Values estimated by a neural network for known or invented materials (not first-principles results)

Task: estimate the ML-r²SCAN result for Y3Hf2MgSc6Co8Pd4 (R-3m).
Answer: Im ε<sub>inter</sub> at ħω = 1 eV 33.6

Task: estimate the ML-r²SCAN result for CaAg3In2 (C2).
Answer: Im ε<sub>inter</sub> at ħω = 1 eV 45.2

Q: What does ML-r²SCAN give for Ta6Mo2Ir (C2/m)?
A: The Im ε<sub>inter</sub> at ħω = 1 eV is 44.9.

Q: What does ML-r²SCAN give for Ga<sub>2</sub>Zn<sub>5</sub>Ni<sub>4</sub> (P2/m, #10)?
A: The Im ε<sub>inter</sub> at ħω = 1 eV is 28.8.

Task: estimate the ML-r²SCAN result for Ga<sub>5</sub>Pd<sub>4</sub>Co (P4/mmm, #123).
Answer: Im ε<sub>inter</sub> at ħω = 1 eV 14.3

Task: estimate the ML-r²SCAN result for PtFe<sub>3</sub>Sr<sub>2</sub> (P6<sub>3</sub>/mmc, #194).
Answer: Im ε<sub>inter</sub> at ħω = 1 eV 30.1

Q: What does ML-r²SCAN give for Au<sub>6</sub>Pd<sub>3</sub>In<sub>6</sub>Mn<sub>2</sub>Ca<sub>9</sub> (R3m, #160)?
A: The Im ε<sub>inter</sub> at ħω = 1 eV is 35.0.

Q: What does ML-r²SCAN give for AlPd<sub>2</sub>La<sub>5</sub> (I4/mcm, #140)?
A: The Im ε<sub>inter</sub> at ħω = 1 eV is 47.1.